Ag3PS3 [No. 31], at 300 K
functional: ML-r²SCAN+rVV10
lattice thermal conductivity: 0.5 W/m·K

Nb2Se9 (niobium selenide) [No. 2], H interstitial, in the growth that favours it most
functional: ML-r²SCAN+rVV10 with HSE06 band edges
remark: further charges may be stable
formation energy at the VBM for charge state +1: 0.9 eV